Machine-learning estimates, not calculations

Task: estimate the ML-estimated r²SCAN+rVV10 result for ScPt(111) [Pm-3m]/Ti2C(111) [Fd-3m].
Answer: work of separation 3.8 J m-2